Machine-learning estimates, not calculations

We ran estimated r²SCAN+rVV10 on P6₃/mmc La(0001) on top of R3̄m CuAlO₂(112̄0) (remark: this method failed a lab check: work of separation) and found that its work of separation (WoS) is 1.61 J/m².
When Pd(001) bonded to Ta₂C(011̄2) is calculated with estimated r²SCAN+rVV10 (remark: this method has passed no lab check, and failed one on pairs that react), the interfacial cleavage energy is 4.48 J/m².
When Fm3̄m NaI(100) on top of Fm3̄m SrTe(100) is calculated with estimated r²SCAN+rVV10, the work of separation (WoS) is 0.57 J/m².
When Pb(111) on Mo5Si3(101) (W5Si3 structure) is calculated with estimated r²SCAN+rVV10 (remark: this method has passed no lab check, and failed one on pairs that react), the interfacial cleavage energy is 1.9 J/m².
We ran estimated r²SCAN+rVV10 on Fm3̄m Pt(111) on top of P6/mmm NbAu₂(101̄1) and found that its work of separation (WoS) is 3.97 J/m².
We ran estimated r²SCAN+rVV10 on Immm Nb3B4(001) on Cmc21 MoP2(021) and found that its work of separation (WoS) is 3.75 J/m².
When P6₃/mcm Zr₅Al₃C(0001) on top of P6/mmm YGa₂(0001) is calculated with estimated r²SCAN+rVV10, the work of separation (WoS) is 2.73 J/m².
We ran estimated r²SCAN+rVV10 on C2/m CuAl(101̄) on top of P6₃/mmc Re(0001) and found that its work of separation (WoS) is 3.75 J/m².
We ran estimated r²SCAN+rVV10 on P63/mmc Ti(0001) on P-3m1 Sc2C(01-11) and found that its work of separation (WoS) is 3.06 J/m².
We ran estimated r²SCAN+rVV10 on P-3m1 BaMg2Bi2(0001) on P-3m1 SrMg2Sb2(0001) and found that its work of separation (WoS) is 1.32 J/m².
We ran estimated r²SCAN+rVV10 on P4/mmm TaRu(110) on top of P2/c ZnWO₄(111) (remark: this method failed a lab check: work of separation) and found that its work of separation (WoS) is 2.39 J/m².
We ran estimated r²SCAN+rVV10 on Pm3̄m ThRh₃(111) on top of Cmc2₁ Si₂N₂O(010) (remark: this method failed a lab check: work of separation) and found that its work of separation (WoS) is 2.76 J/m².
We ran estimated r²SCAN+rVV10 on Im3̄m Mo(110) on top of R3̄m NaTmS₂(0001) (remark: this method failed a lab check: work of separation) and found that its work of separation (WoS) is 1.07 J/m².
When P3̄m1 Mg₃Sb₂(101̄1) on top of P6₃/mmc Li₃As(101̄1) is calculated with estimated r²SCAN+rVV10, the work of separation (WoS) is 1.14 J/m².
We ran estimated r²SCAN+rVV10 on Nb(110) bonded to Al-terminated Ta₂AlC(0001) (remark: this method has passed no lab check, and failed one on pairs that react) and found that its interfacial cleavage energy is 4.1 J/m².
When I4/m Nb5Se4(110) on Pmn21 AgCd2GaS4(100) is calculated with estimated r²SCAN+rVV10 (remark: this method failed a lab check: work of separation), the work of separation (WoS) is 0.85 J/m².
We ran estimated r²SCAN+rVV10 on P4₂/mnm TaO₂(110) on top of Pnma PtGe(011) and found that its work of separation (WoS) is 1.15 J/m².
When Fm3̄m CoSi₂(111) on top of P3₁21 IrGe₄(101̄1) is calculated with estimated r²SCAN+rVV10, the work of separation (WoS) is 2.24 J/m².
We ran estimated r²SCAN+rVV10 on P4₁32 Mo₃Al₂C(100) on top of Pm3̄n V₃Ge(100) and found that its work of separation (WoS) is 4.87 J/m².
We ran estimated r²SCAN+rVV10 on Pm3̄n Nb₃Pt(100) on top of P6₃/mmc Hf(0001) and found that its work of separation (WoS) is 4.49 J/m².
When P4̄m2 InGaAs₂(100) [zincblende (110)] on top of Cmcm NaAlF₄(010) is calculated with estimated r²SCAN+rVV10, the work of separation (WoS) is 0.21 J/m².
When P6/mmm TiB2(10-12) on Immm V3B4(001) is calculated with estimated r²SCAN+rVV10, the work of separation (WoS) is 5.48 J/m².
We ran estimated r²SCAN+rVV10 on Pm-3m SrMg(111) on Fm-3m ThGe(100) and found that its work of separation (WoS) is 1.4 J/m².
When Pm3̄m Ti₃AlC(111) on top of Pnma Cr₃C(010) is calculated with estimated r²SCAN+rVV10, the work of separation (WoS) is 5.85 J/m².
When P-3m1 SrMg2Sb2(0001) on F-43m CdS(110) is calculated with estimated r²SCAN+rVV10, the work of separation (WoS) is 0.84 J/m².
We ran estimated r²SCAN+rVV10 on P4/nmm BaHCl(001) on top of P4₂/mmc PtS(001) and found that its work of separation (WoS) is 0.27 J/m².
We ran estimated r²SCAN+rVV10 on F4̄3m InSb(100) on top of Immm RbO(011) and found that its work of separation (WoS) is 0.34 J/m².
When Pbam Bi₂Al₄O₉(010) on top of Fm3̄m BaO(100) is calculated with estimated r²SCAN+rVV10, the work of separation (WoS) is 0.59 J/m².
When P4/mmm CoPt(100) on top of F4̄3m GaAs(110) is calculated with estimated r²SCAN+rVV10 (remark: this method failed a lab check: work of separation), the work of separation (WoS) is 2.26 J/m².
We ran estimated r²SCAN+rVV10 on Fm3̄m LiBr(100) on top of R3̄m CdCl₂(0001) and found that its work of separation (WoS) is 0.17 J/m².
We ran estimated r²SCAN+rVV10 on Pnma PtSi(011) on top of I4₁md TaP(001) and found that its work of separation (WoS) is 4.08 J/m².
We ran estimated r²SCAN+rVV10 on P42/mnm MoO2(101) on Pm-3m ZrIr3(111) and found that its work of separation (WoS) is 3.16 J/m².